# Estimates from a network trained on simulations for known or invented materials

With ML-DFT (r2SCAN), we obtain for VLiRb$_{2}$S$_{4}$ (#121) an ionic dielectric constant of 3.25.
Calculations on Sr$_{2}$Ge$_{2}$S$_{3}$ (#12) with ML-DFT (r2SCAN) yield an ionic dielectric constant of 6.8.
With ML-r2SCAN+U and HSE06, we obtain for Fe$_{4}$ZnO$_{5}$ (#71) an ionic dielectric constant of 12.6.
Calculations on Ca9Cd3AsPN6 (Pmma) with ML-DFT (r2SCAN) yield an ionic dielectric constant of 12.3.
Calculations on Ta$_{2}$BaNa$_{2}$O$_{7}$ (#139) with ML-DFT (r2SCAN) yield an ionic dielectric constant of 54.
Calculations on MnMg$_{4}$Se$_{5}$ (#8) with ML-r2SCAN and PBEsol+U yield an ionic dielectric constant of 2.50.
Calculations on ZrSc$_{2}$PtO$_{6}$ (#12) with ML-r2SCAN and HSE06 yield an ionic dielectric constant of 13.5.
With ML-DFT (r2SCAN), we obtain for Ca3ZrSi2O9 (P21/c) an ionic dielectric constant of 9.3.